Surrogate-model predictions for materials that may not exist (not first-principles results):

Within ML-r²SCAN+rVV10, Se26H24FeNb2O12 in P-1 is found to have a bulk modulus of 17.3 GPa.

Within ML-HSE06 + spin-orbit coupling, an In0.25Ga0.75As/Zn0.125Mg0.875S0.125Se0.875 heterostructure on GaSb(001) (remark: this method failed a lab check) is found to have a barrier height for electrons going from In0.25Ga0.75As to Zn0.125Mg0.875S0.125Se0.875 of 1.09 eV.

Within ML-HSE, monoclinic Hg2CrO5(001) in #12 (from the bulk band edges) is found to have an ionization potential of 7.88 eV.

Within ML-r²SCAN+rVV10, monoclinic C14H12O6Te3 in #15 is found to have a conduction-band effective mass of 2.73 m_0.

Within ML-r²SCAN+rVV10 with HSE06 band edges, TiN(100) on hexagonal MoS2(0001) (remark: this method failed a lab check) is found to have an Ec − EF at the interface of 0.30 eV.

orthorhombic Ra2Ta2O7 in #74 was studied in ML-HSE, where its predicted energy gap equals 4.16 eV.

Within ML-r²SCAN, a-Al0.47Si0.29Y0.24O1.48N0.11 (remark: a learned potential made the glass) is found to have a formation energy E_f of -3.09 eV atom⁻¹.

The (11-24) surface of CaInZn in P63/mmc was studied in ML-GGA-PBEsol, where its surface energy per unit area equals 0.81 J m-2.

Within ML-r²SCAN, orthorhombic Zr3Ni6Ge2As3N4 in #63 is found to have a bulk resistivity at room temperature of 49 μΩ cm.

Within ML-r²SCAN, an amorphous SiO2/HfO2 stack with an oxide layer whose cations are 50% tantalum and 50% strontium (remark: a learned potential made the glass; this method failed a lab check; the HfO2 is largely crystalline) is found to have a threshold-voltage change (ΔVTH) of -0.656 V.

Fm-3m NbN(100) on R3m InSe(0001), fit 2 was studied in ML-r²SCAN+rVV10 with HSE06 band edges (remark: this method failed a lab check), where its Ec − EF at the interface equals -0.25 eV.

Within ML-r²SCAN, tetragonal Dy11As6Si4 in #139 is found to have a heat of formation of -1.37 eV atom⁻¹.

C9H10N3O9Sm in Cm was studied in ML-HSE (remark: 4f levels left out), where its predicted energy gap equals 4.76 eV.

Within ML-r²SCAN+rVV10, Pnma LaLuO3(001) on Cmcm HfGe2(010) (remark: this method failed a lab check) is found to have a W_sep of 2.08 J m-2.

Within ML-r²SCAN with hybrid band edges, amorphous Al0.8Mg0.2O1.4 on InGaAs2 (remark: a learned potential made the glass; this method failed a lab check) is found to have a conduction-edge offset (barrier for electrons) of 2.94 eV.

monoclinic Ba9NbAl8As7O13 in #4 was studied in ML-r²SCAN, where its shear modulus equals 32.7 GPa.